Properties predicted by machine learning for possibly hypothetical materials (not simulated directly)

Task: estimate the ML-DFT-r2SCAN result for the SiO2/Pd3Nb interface (remark: a learned potential made the glass).
Answer: unrelaxed work of separation 0.50 J/m²

Q: What does ML-r2SCAN+U give for the (110) surface of lanthanum manganese scandium oxide LaMnScO5 (space group Pbam)?
A: The surface energy is 1.31 J/m².

Task: estimate the ML-r2SCAN+rVV10 result for ordered HgSe0.25S0.75 (space group P3221) (temperature: 300).
Answer: mean lattice thermal conductivity with one isotope of each element at 300 K by the Boltzmann equation in r2SCAN 0.76 W/(m K)

Q: What does ML-r2SCAN+rVV10 give for melt-quenched amorphous Ge27S40Te33 (remark: a learned potential made the glass)?
A: The Young's modulus is 17.9 GPa.